Learned estimates of DFT results for known or invented materials (not calculations)

When Cu2ZnScSe4 (space group I-42m) is calculated with ML-r²SCAN, the hydrostatic bulk modulus is 62 GPa.
We ran ML-r²SCAN+U on ordered K0.25Rb0.75TlCO3F (space group P1) and found that its hydrostatic bulk modulus is 26 GPa.
We ran ML-r²SCAN+rVV10 on KYSiSe4 (space group P2_1) and found that its hydrostatic bulk modulus is 23 GPa.
We ran ML-r²SCAN on Ca2Sc3Si13B54Au3 (space group P4_1) and found that its hydrostatic bulk modulus is 178 GPa.
When BaYTa5Al4 (space group P4/nmm) is calculated with ML-r²SCAN, the hydrostatic bulk modulus is 65 GPa.
When B18H36N8O8S2 (space group P-1) is calculated with ML-r²SCAN+rVV10, the hydrostatic bulk modulus is 14 GPa.
When SrRhIrB2 (space group I-4m2) is calculated with ML-r²SCAN, the hydrostatic bulk modulus is 92 GPa.
When Yb4MgPt (space group F-43m) is calculated with ML-r²SCAN, the hydrostatic bulk modulus is 38 GPa.
When MgRh4Zn2Ge (space group P4/mmm) is calculated with ML-r²SCAN, the hydrostatic bulk modulus is 188 GPa.
When YAsO2S (space group P2_1/m) is calculated with ML-r²SCAN, the hydrostatic bulk modulus is 73 GPa.
We ran ML-r²SCAN on ZrFe4Ni4Ge7Sb8 (space group R3m) and found that its hydrostatic bulk modulus is 104 GPa.
When VMoPt4 (space group Pmmm) is calculated with ML-r²SCAN, the hydrostatic bulk modulus is 270 GPa.